Properties predicted by machine learning for known or invented materials (not first-principles results)

| crystal | theory | remark | Φ<sub>m</sub>,eff [eV] |
|---|---|---|---|
| BeIn deposited on amorphous Al<sub>2</sub>O<sub>3</sub> | ML-DFT (r2SCAN) | a learned potential made the glass; this method failed a lab check | 3.78 |
| Re<sub>3</sub>Mg deposited on amorphous HfO<sub>2</sub> | ML-DFT (r2SCAN) | a learned potential made the glass; this method failed a lab check | 3.47 |
| crystalline WN on amorphous SiO2 | ML-DFT (r2SCAN) | a learned potential made the glass; this method failed a lab check | 4.36 |
| crystalline ZrPt on amorphous Al2O3 with 2 O/nm² between them | ML-DFT (r2SCAN) | a learned potential made the glass; this method failed a lab check | 3.92 |
| crystalline MoRuN<sub>2</sub> deposited on amorphous HfO<sub>2</sub> | ML-DFT (r2SCAN) | a learned potential made the glass; this method failed a lab check | 4.24 |
| crystalline TiNb deposited on amorphous HfO<sub>2</sub> | ML-DFT (r2SCAN) | a learned potential made the glass; this method failed a lab check | 3.68 |
| Ir<sub>3</sub>Ta deposited on amorphous HfO<sub>2</sub>, with 7 O/nm² at the interface | ML-DFT (r2SCAN) | a learned potential made the glass; this method failed a lab check | 5.31 |
| Hf<sub>3</sub>Ni deposited on amorphous SiO<sub>2</sub> | ML-DFT (r2SCAN) | a learned potential made the glass; this method failed a lab check | 3.68 |
| IrSc deposited on amorphous SiO<sub>2</sub> | ML-DFT (r2SCAN) | a learned potential made the glass; this method failed a lab check | 3.50 |
| crystalline W<sub>3</sub>TaC<sub>4</sub> deposited on amorphous SiO<sub>2</sub> | ML-DFT (r2SCAN) | a learned potential made the glass; this method failed a lab check | 4.18 |
| Bi3Co on amorphous ZrO2 | ML-DFT (r2SCAN) | a learned potential made the glass; this method failed a lab check | 4.37 |
| CaHf deposited on amorphous ZrO<sub>2</sub> | ML-DFT (r2SCAN) | a learned potential made the glass; this method failed a lab check | 3.56 |
| Mo<sub>3</sub>Tl deposited on amorphous SiO<sub>2</sub> | ML-DFT (r2SCAN) | a learned potential made the glass; this method failed a lab check | 4.04 |
| crystalline LuN on amorphous HfO2 | ML-DFT (r2SCAN) | a learned potential made the glass; this method failed a lab check | 3.89 |
| crystalline Ru<sub>3</sub>PtC<sub>4</sub> deposited on amorphous Al<sub>2</sub>O<sub>3</sub> | ML-DFT (r2SCAN) | a learned potential made the glass; this method failed a lab check | 4.56 |
| crystalline Be<sub>3</sub>Ni deposited on amorphous HfO<sub>2</sub>, with 4.5 O/nm² at the interface | ML-DFT (r2SCAN) | a learned potential made the glass; this method failed a lab check | 3.71 |
| CrRu deposited on amorphous HfO<sub>2</sub> | ML-DFT (r2SCAN) | a learned potential made the glass; this method failed a lab check | 4.12 |
| Mn<sub>3</sub>Os deposited on amorphous HfO<sub>2</sub> | ML-DFT (r2SCAN) | a learned potential made the glass; this method failed a lab check | 4.15 |
| Bi<sub>3</sub>Mg deposited on amorphous Al<sub>2</sub>O<sub>3</sub>, with 2 O/nm² at the interface | ML-DFT (r2SCAN) | a learned potential made the glass; this method failed a lab check | 4.22 |
| crystalline NbZrN<sub>2</sub> deposited on amorphous SiO<sub>2</sub> | ML-DFT (r2SCAN) | a learned potential made the glass; this method failed a lab check | 3.89 |
| Pb<sub>3</sub>Ru deposited on amorphous Al<sub>2</sub>O<sub>3</sub> | ML-DFT (r2SCAN) | a learned potential made the glass; this method failed a lab check | 4.08 |
| crystalline TaWN<sub>2</sub> deposited on amorphous ZrO<sub>2</sub> | ML-DFT (r2SCAN) | a learned potential made the glass; this method failed a lab check | 4.40 |
| NbSc deposited on amorphous HfO<sub>2</sub> | ML-DFT (r2SCAN) | a learned potential made the glass; this method failed a lab check | 3.39 |
| Nb<sub>3</sub>Zr deposited on amorphous Al<sub>2</sub>O<sub>3</sub> | ML-DFT (r2SCAN) | a learned potential made the glass; this method failed a lab check | 3.77 |